Estimates for ideal, clean interfaces

{"formula": "TiC(100) [Fm-3m] deposited on Ag2SiS3(001) [P21/c]", "xc": "surrogate r2SCAN+rVV10", "remark": "this method failed a lab check: work of separation", "work per unit area to separate the interface into two free surfaces [J/m^2]": 0.59}
{"formula": "P-42m AgIn5Se8(001) on P4/nmm BaHfN2(001)", "xc": "surrogate r2SCAN+rVV10", "work per unit area to separate the interface into two free surfaces [J/m^2]": 0.82}
{"formula": "TiSe(10-10) [P63/mmc] deposited on NiSi(001) [Pnma]", "xc": "surrogate r2SCAN+rVV10", "work per unit area to separate the interface into two free surfaces [J/m^2]": 1.66}
{"formula": "Pna21 ZnSiN2(100) on Pnma BaBr2(101)", "xc": "surrogate r2SCAN+rVV10", "work per unit area to separate the interface into two free surfaces [J/m^2]": 0.77}
{"formula": "VH2(111) [Fm-3m] deposited on Rb2O(111) [Fm-3m]", "xc": "surrogate r2SCAN+rVV10", "remark": "this method failed a lab check: work of separation", "work per unit area to separate the interface into two free surfaces [J/m^2]": 0.36}
{"formula": "P42/mnm CoF2(101) on Pnma BeAl2O4(100)", "xc": "surrogate r2SCAN+rVV10", "work per unit area to separate the interface into two free surfaces [J/m^2]": 1.78}
{"formula": "PbF2(110) [Fm-3m] deposited on CuRhO2(01-12) [R-3m]", "xc": "surrogate r2SCAN+rVV10", "work per unit area to separate the interface into two free surfaces [J/m^2]": 0.98}
{"formula": "NdTe(100) [Fm-3m] deposited on BaWO4(001) [I41/a]", "xc": "surrogate r2SCAN+rVV10", "remark": "this method failed a lab check: work of separation", "work per unit area to separate the interface into two free surfaces [J/m^2]": 0.57}
{"formula": "Co(100) [Fm-3m] deposited on CoSi2(110) [Fm-3m]", "xc": "surrogate r2SCAN+rVV10", "work per unit area to separate the interface into two free surfaces [J/m^2]": 4.53}
{"formula": "Pb(111)–Mo-ended Mo3Si(110) interface", "xc": "surrogate r2SCAN+rVV10", "remark": "this method has passed no lab check, and failed one on pairs that react", "reversible work per unit area to separate the interface into two free surfaces [J/m^2]": 2.52}
{"formula": "Ni3Sn4(100) [C2/m] deposited on Nd2O2Se(0001) [P-3m1]", "xc": "surrogate r2SCAN+rVV10", "remark": "this method failed a lab check: work of separation", "work per unit area to separate the interface into two free surfaces [J/m^2]": 1.36}
{"formula": "In(110) [I4/mmm] deposited on ZnO(10-10) [P63mc]", "xc": "surrogate r2SCAN+rVV10", "remark": "this method failed a lab check: work of separation", "work per unit area to separate the interface into two free surfaces [J/m^2]": 1.08}
{"formula": "AgMg(110)–TiO2-ended BaTiO3(001) interface", "xc": "surrogate r2SCAN+rVV10", "remark": "this method failed a lab check: a work of adhesion's change between two substrates", "reversible work per unit area to separate the interface into two free surfaces [J/m^2]": 1.53}
{"formula": "P4/mmm TiAlN2(001) [rock salt (100)] on Pm-3m ScAl3(110)", "xc": "surrogate r2SCAN+rVV10", "work per unit area to separate the interface into two free surfaces [J/m^2]": 2.17}
{"formula": "Ti3Al(0001) [P63/mmc] deposited on Ni2In3(0001) [P-3m1]", "xc": "surrogate r2SCAN+rVV10", "work per unit area to separate the interface into two free surfaces [J/m^2]": 2.69}
{"formula": "Cr(110) [Im-3m] deposited on Co2MnGa(100) [Fm-3m]", "xc": "surrogate r2SCAN+rVV10", "work per unit area to separate the interface into two free surfaces [J/m^2]": 4.66}